The (010) surface of Hf4PdFe in Cmmm was studied in ML-r2SCAN, where its work function Φ equals 4.12 eV. Within ML-r²SCAN+rVV10, the neutral S vacancy (V_{S}) in Na2HgS2 in #12 (S-rich regime) is found to have an energy of formation of 1.77 eV. Within ML-r²SCAN+rVV10, amorphous Mo63Sr28Al9 oxynitride with 93% N (remark: a learned potential made the glass) is found to have an elastic modulus of 87 GPa. Within ML-r²SCAN+rVV10, Sr2Ag4BiGe3 in #115 is found to have a heat of formation of -0.29 eV/atom.